Properties predicted by machine learning for possibly hypothetical materials:

ML-DFT-r2SCAN gives YTa4Ag3Pt2Au6 (P63/mmc) (remark: without LO-TO splitting) a highest-frequency Γ mode without LO–TO splitting of 210 cm-1.
ML-G0W0 with spin-orbit coupling gives scandium disilicate (I-42d, No. 122) a predicted bandgap of 7.42 eV.